Surrogate-model predictions

Within ML-r2SCAN+rVV10, Rh(111) [Fm3̄m] on top of Pd(111) [Fm3̄m] is found to have a work of separation of 4.6 J/m².
Within ML-r2SCAN+rVV10, the interface between CuZn(110) and SnO2-terminated BaSnO₃(001) (remark: this method failed a lab check: a work of adhesion's change between two substrates) is found to have a work of separation of 1.5 J/m².